Values estimated by a neural network for real and hypothetical materials.

When Ta-terminated Ta2B(001) covered by Sn(100) is calculated with ML-r2SCAN+rVV10 (remark: this method failed a lab check), the reversible work per unit area to separate the interface into two free surfaces is 3.18 J m-2.
When H in Rh at 500 K is calculated with ML-r²SCAN, the ΔG_seg (bulk → GB) is -0.39 eV.